Rough figures, taken from calculations and perturbed at random

| Formula | Space group | System | Functional | Remark | Result |
|---|---|---|---|---|---|
| HfO₂ | Pca2₁, orthorhombic | complex formed by a fluorine-for-oxygen substitution and a hydrogen interstitial | approximate HSE | - | Eb (positive = bound) for F_O⁺ + Hᵢ⁻ → (F_O-Hᵢ)⁰ 0.55 eV |
| m-ZrO₂ | - | complex formed by a fluorine-for-oxygen substitution and a nitrogen-for-oxygen substitution | approximate HSE | F_O–N_O(+5) may not be converged | (3+/5+) CTL below the CBM 4.19 eV |
| Si | - | complex formed by nitrogen at a substitutional site and zinc at a substitutional site | approximate HSE | - | (−/0) CTL above the VBM 0.27 eV |
| zinc blende BAs | - | arsenic–boron divacancy | approximate HSE | v_As–v_B can rearrange into a lower defect | (0/+) CTL above the VBM 0.01 eV |
| AlN | - | complex formed by a carbon-for-nitrogen substitution and a nitrogen vacancy | approximate HSE | - | Eb (positive = bound) for C_N⁰ + V_N³⁺ → (C_N-V_N)³⁺ 0.29 eV |
| alpha-quartz SiO₂ | P3₂21, trigonal | complex formed by an aluminum-for-silicon substitution and a copper interstitial | approximate HSE | - | Eb (positive = bound) for Al_Si⁻ + Cuᵢ⁺ → (Al_Si-Cuᵢ)⁰ 1.75 eV |
| rhombohedral LaAlO3 | R-3c | Hf on Al's site next to Mg on Al's site | approximate HSE | - | Eb (positive = bound) for Hf_Al⁺ + Mg_Al⁺ → (Hf_Al-Mg_Al)²⁺ -0.21 eV |
| HfZrO4 | Pc | Na migration by the interstitial mechanism, ordered ferroelectric, charge +1 | approximate r²SCAN | - | energy barrier for migration along [1 0 0] 2.19 eV |